ML estimates for possibly hypothetical materials (not simulated directly).

Compound & Symmetry & Case & Method & Remark & Result \\
\hline
a-Ti$_{0.7}$Ta$_{0.3}$O$_{2.15}$/InGaP$_{2}$ & - & - & ML-r2SCAN with hybrid band edges & a learned potential made the glass; this method failed a lab check & electron barrier height 0.8 eV \\
Sr2Y2Se5 & P-3m1 & - & ML-DD-r2SCANH with spin-orbit coupling & - & estimated band gap 3.0 eV \\
NaTlMnBr$_{4}$ & P2$_{1}$/m, no. 11 & - & ML-r2SCAN+U+rVV10 & - & estimated band gap 3.9 eV \\
melt-quenched amorphous 93HfO$_{2}$-3.7Al$_{2}$O$_{3}$-3.2La$_{2}$O$_{3}$ (mol%) & - & - & ML-r2SCAN with HSE06's shift & a learned potential made the glass; this method failed a lab check & estimated optical band gap (Tauc) 5.5 eV \\
Cu$_{2}$Pt$_{2}$O$_{7}$ & Fd-3m, no. 227 & - & ML-DFT (r2SCAN) & - & heat of formation -0.6 eV per atom \\
MgNa2Se2Br2 & R-3m & (0001) surface & ML-r2SCAN+rVV10 & - & surface formation energy 0.2 J/m2 \\
Zr3Mn on amorphous Al2O3 & - & - & ML-DFT (r2SCAN) & a learned potential made the glass; this method failed a lab check & effective work function of the metal on the dielectric 3.6 eV \\
GeO$_{2}$(101) (rutile type)/Al$_{3}$Sc(111) interface & - & - & ML-r2SCAN+rVV10 with HSE06 band edges & - & n-SBH 0.3 eV \\
Cs$_{2}$RbMgCdF$_{7}$ & R3, no. 146 & - & ML-hybrid DFT (HSE06) & - & estimated band gap 6.9 eV \\
AlRe6B8Mo4S3 & Immm & (015) surface & ML-DFT (r2SCAN) & - & F adsorption energy (r2SCAN) -1.5 eV \\
(1 1 -2) GaHf$_{2}$TaO$_{8}$ surface & Pc, no. 7 & - & ML-DFT (r2SCAN) & - & surface formation energy 1.4 J/m2 \\
Sr6MoWO12 & R-3 & - & ML-r2SCANh & - & high-frequency dielectric constant ε$_{∞}$ 3.7 \\
CuAl2SbN4 & I-42m & - & ML-r2SCAN+rVV10 & - & heat of formation -0.6 eV per atom \\
melt-quenched amorphous Sb$_{24}$Ta$_{7}$Se$_{69}$ & - & - & ML-r2SCAN+rVV10 & a learned potential made the glass & E$_{form}$ -0.2 eV per atom \\
Fe$_{4}$Co$_{2}$GaSb$_{2}$ & Cmcm, no. 63 & - & ML-DFT (r2SCAN) & - & estimated band gap 0.0 eV \\
Cs$_{2}$CaGeCl$_{6}$ & Fm-3m, no. 225 & - & ML-hybrid DFT (HSE06) & - & estimated band gap 4.7 eV \\
CaAcFeO$_{4}$ & Pnma, no. 62 & carriers: electrons & ML-HSE06 with spin-orbit coupling where it matters & - & electron effective mass 8 mₑ \\
amorphous Ti60Zr40 oxynitride with 11% N & - & - & ML-r2SCAN+rVV10 & a learned potential made the glass & mass density (ρ) 4.7 g/cm^3 \\
La2Ni3Bi4Pd3 & P4/mmm & - & ML-DFT (r2SCAN) & - & heat of formation -0.5 eV per atom \\
Sm$_{5}$Al$_{4}$Zn$_{6}$ & Imma, no. 74 & - & ML-DFT (r2SCAN) & - & intrinsic resistivity at 300 K 75 μΩ cm \\
Pt$_{5}$GaSe & P4/mmm, no. 123 & Se diffusion via vacancies, path: the easiest & ML-r2SCAN on a learned potential's paths & - & migration barrier E$_{m}$ 2.1 eV \\
Zr$_{2}$TcAu & Fm-3m, no. 225 & - & ML-DFT (r2SCAN) & - & estimated band gap 0.0 eV \\
a-Zr$_{63}$Ta$_{27}$Al$_{10}$ & - & - & ML-DFT (r2SCAN) & a learned potential made the glass; the modulus is about 15% above a fully relaxed glass's & elastic modulus 84 GPa \\
melt-quenched amorphous As$_{41}$Ga$_{20}$Se$_{39}$ & - & - & an ML model of a learned potential & - & mass density (ρ) 4.6 g/cm^3 \\
Ti$_{2}$CCl$_{2}$ contact to ML PtTe$_{2}$ & - & - & ML-r2SCAN+rVV10 with HSE06 band edges & this method failed a lab check & n-SBH 0.8 eV \\
ScAl$_{2}$ & Fd-3m, no. 227 & - & ML-DFT (r2SCAN) & - & heat of formation -0.5 eV per atom \\
Fm-3m TiN(100) deposited on Fm-3m Li$_{2}$Te(111) & - & - & ML-r2SCAN+rVV10 with HSE06 band edges & this method failed a lab check & n-SBH 1.1 eV \\
(1 0 2) Zn$_{2}$GeZrN$_{4}$ surface & P2$_{1}$, no. 4 & - & ML-DFT (r2SCAN) & - & IP 4.8 eV \\
Pb(100) contact to ML MoTe$_{2}$ & - & - & ML-r2SCAN+rVV10 with HSE06 band edges & this method failed a lab check & n-SBH 0.5 eV \\
La on an AlN(10-10) substrate & - & - & ML-r2SCAN with HSE06 band edges & this method failed a lab check & n-SBH 2.5 eV \\
Fe$_{5}$Co$_{9}$NiSi$_{5}$ & Pmn2$_{1}$, no. 31 & - & ML-DFT (r2SCAN) & - & modulus of rigidity (G) 109 GPa \\
Pt (platinum) & Fm-3m, no. 225 & V at infinite dilution & ML-DFT (r2SCAN) & - & solution energy E$_{sol}$ (elemental solute reference) -2.6 eV \\